| Formula | Theory | Remark | Hole barrier from the first layer into the second [eV] |
|---|---|---|---|
| β-Al0.75Ga1.25O3/β-In0.25Ga1.75O3 interface, strained to β-Al0.75In0.25GaO3 (010) | an ML model of a dielectric-dependent hybrid+SOC | this method failed a lab check | 0.05 |
| lead titanate/PbTi0.5Ge0.5O3 interface, strained to NdGaO3 (001) | an ML model of a dielectric-dependent hybrid+SOC | this method failed a lab check | 0.18 |
| LaGa0.75Sc0.25O3/Ba0.5Sr0.5Zr0.75Sn0.25O3 interface, strained to SrHf0.25Ti0.75O3 (001) | an ML model of a dielectric-dependent hybrid+SOC | this method failed a lab check | 0.49 |
| Ba0.5Sr0.5TiO3/PbHf0.5Ti0.5O3 interface, strained to CaZr0.75Ti0.25O3 (001) | an ML model of a dielectric-dependent hybrid+SOC | this method failed a lab check | -0.75 |
| silver niobate/BiGaO3 interface, strained to KSbO3 (001) | an ML model of a dielectric-dependent hybrid+SOC | this method failed a lab check | -0.08 |
| PbZr0.25Sn0.75O3/BiLuO3 interface, strained to BaHf0.25Ti0.75O3 (001) | an ML model of a dielectric-dependent hybrid+SOC | this method failed a lab check | -0.58 |
| strontium hafnate/Sr0.5Ca0.5HfO3 interface, strained to PrScO3 (001) | an ML model of a dielectric-dependent hybrid+SOC | this method failed a lab check | 0.00 |
| potassium niobate/CaHf0.75Ge0.25O3 interface, strained to SrZr0.5Sn0.5O3 (001) | an ML model of a dielectric-dependent hybrid+SOC | this method failed a lab check | 0.58 |
| potassium tantalate/silver niobate interface, strained to NaNbO3 (001) | an ML model of a dielectric-dependent hybrid+SOC | this method failed a lab check | -1.18 |
| lanthanum indate/Ba0.5Ca0.5SnO3 interface, strained to SrHf0.75Ti0.25O3 (001) | an ML model of a dielectric-dependent hybrid+SOC | this method failed a lab check | 0.91 |
| La0.5Bi0.5InO3/sodium antimonate interface, strained to LaAl0.75Lu0.25O3 (001) | an ML model of a dielectric-dependent hybrid+SOC | this method failed a lab check | 1.71 |
| BaZr0.75Hf0.25O3/barium titanate interface, strained to AgTaO3 (001) | an ML model of a dielectric-dependent hybrid+SOC | this method failed a lab check | -0.70 |